Output of a DFT surrogate for materials that may not exist.

Sc8Zn3Cr4CuF24 in P-1, no. 2 / ML-r²SCAN+U / electron effective mass for density of states calculations: 6.1 mₑ
Cu2AuBe2 in I4/mmm, no. 139 / ML-r²SCAN / elastic tensor component C12: 124 GPa
β-magnesium pyrovanadate / ML-r²SCAN / electron Fröhlich parameter αe: 8.6
Mn5Si2O10 in P21/c, no. 14 / ML-r²SCAN+U / volume: 11.5 Å³/atom
Ag(001) on SrF2(110) (fluorite structure) / ML-r²SCAN+rVV10 (remark: this method failed a lab check) / work of adhesion (lesser of the work of separation and twice the metal surface energy): 0.442 J/m²
CaAuAl4Ge2 in R-3m, no. 166 / ML-r²SCAN / imaginary dielectric function ε2 (interband only) at 1.25 eV: 8.5
Ba4ThCo10Ag2Pb in Cmmm, no. 65 / ML-r²SCAN / magnetic moment per atom: 0.514 μB per atom
Y2Ni3ScSn4 in P-4m2, no. 115 / ML-r²SCAN / reflectance at 550 nm: 47.2 %
Mg3PtGa3Ge2 in P-62m, no. 189 / ML-r²SCAN / bulk modulus: 83 GPa
Ba2IrC2 in P-3m1, no. 164 / ML-r²SCAN / Poisson's ratio (μ): 0.357
Na2PbS2 in C2/c, no. 15 / ML-r²SCAN+rVV10 and r²SCAN / Fröhlich coupling constant α for holes: 2.39
Co2Ni3 in C2/m, no. 12 / ML-r²SCAN / universal elastic anisotropy index: 1.24
InxGa1−xAs (x = 0.9375)/InxAl1−xAs (x = 0.25) interface, coherently strained to (001)-oriented In0.75Al0.25As / ML-HSE06 with spin–orbit coupling / predicted bandgap of In0.9375Ga0.0625As: 0.323 eV
Fe3H9Se2O15 in P1 / ML-r²SCAN+U / volume: 10.18 Å³/atom
CaScAgSn4Te7 in Cc, no. 9 / ML-r²SCAN+rVV10 and r²SCAN / piezoelectric voltage constant g33 maximized over crystal orientation: 77 mV m/N
PbSnRuO6 in P-3 / ML-r²SCAN / maximum integrated spin magnetization within an atomic sphere: 1.23 μ_B